These calculated values have been blurred a little, so none is exact.

The binding energy of the complex (positive means attraction) for (Al(Si)–C(Si))^{×} from Al(Si)^{×} + C(Si)^{×} that approximate HSE06 assigns to Al on Si's site next to C on Si's site in 4H-SiC (P63mc) is about 0.4 eV.
The predicted binding energy of the complex (positive means attraction) for (Cl(O)–Y(Zr))^{••••} from Cl(O)^{•••} + Y(Zr)^{•} for a nearest-neighbor Y(Zr)–Cl(O) pair in baddeleyite (ZrO2) (remark: the host may rearrange around Cl_O(+3); the host may rearrange around Y_Zr(+1)), using approximate PBE0, is about 0.88 eV.
Checked the approximate HSE06 binding energy of the complex (positive means attraction) for (B(Si)–C(Si))^{•} from B(Si)^{•} + C(Si)^{×} for a nearest-neighbor C(Si)–B(Si) pair in 3C-SiC and got about 1.05 eV.
Note that the approximate r2SCAN binding energy of the complex (positive means attraction) for (Mn(Ga)–Va(N))^{••} from Mn(Ga)^{•} + Va(N)^{•} for a nearest-neighbor Va(N)–Mn(Ga) pair in hexagonal GaN is about 0.11 eV.
According to approximate r2SCAN, the binding energy of the complex (positive means attraction) for (Al(Zn)–Na(Zn))^{×} from Al(Zn)^{•} + Na(Zn)′ for a nearest-neighbor Na(Zn)–Al(Zn) pair in cubic ZnS equals 0.56 eV.
For the binding energy of the complex (positive means attraction) for EF at the VBM for a nearest-neighbor Li(Zn)–Ag(Zn) pair in wurtzite ZnO (remark: a level of Li_Zn(0) may be missing; Li_Zn probably holds its hole too weakly here), the approximate HSE06 value is 0.84 eV.
For Se on P's site next to Se on P's site in zinc-blende InP (F-43m), we find the approximate HSE06 binding energy of the complex (positive means attraction) for EF at the VBM to be -0.3 eV.
The binding energy of the complex (positive means attraction) for EF at midgap for a nearest-neighbor Si(B)–Mg(B) pair in hexagonal BN, according to approximate HSE06, is 1.4 eV.
[approximate r2SCAN] The binding energy of the complex (positive means attraction) for (O(P)–S(P))^{••} from O(P)^{•} + S(P)^{•} for a nearest-neighbor S(P)–O(P) pair in cubic GaP is about -0.67 eV.
The short answer is that the approximate HSE06 binding energy of the complex (positive means attraction) for EF at the VBM for a nearest-neighbor Zn(Si)–P(Si) pair in Si-I is about 1.0 eV.
Here the binding energy of the complex (positive means attraction) for EF at midgap for Cl on O's site next to a vacancy of O in Cu2O (Pn-3m) is given by approximate HSE06 as 0.7 eV.
Next is a nearest-neighbor Zn(Al)–Y(Al) pair in α-Al2O3, where approximate PBE0 puts the binding energy of the complex (positive means attraction) for (Y(Al)–Zn(Al))^{×} from Y(Al)^{×} + Zn(Al)^{×} at about 0.08 eV.
Checked the approximate HSE06 binding energy of the complex (positive means attraction) for (B(C)–Va(C))^{•} from B(C)′ + Va(C)^{••} for a nearest-neighbor Va(C)–B(C) pair in 4H-SiC and got 1.20 eV.
For a nearest-neighbor C(O)–Al(Si) pair in alpha-quartz SiO2 (P3221) (remark: Al_Si–C_O(-1) is lower with its parts further apart), the binding energy of the complex (positive means attraction) for (Al(Si)–C(O))′ from Al(Si)′ + C(O)^{×} at the approximate r2SCAN level of theory is about -0.36 eV.
